Estimates for ideal, clean interfaces

With ML-r²SCAN+rVV10, we obtain for a film of RbLuO2(10-14) (R-3m) on KInTe2(100) (I4/mcm) a work of separation (WoS) of 0.32 J/m2.
Calculations on a film of CuScO2(10-10) (P63/mmc) on InGaO3(0001) (P63/mmc) with ML-r²SCAN+rVV10 yield a work of separation (WoS) of 1.79 J/m2.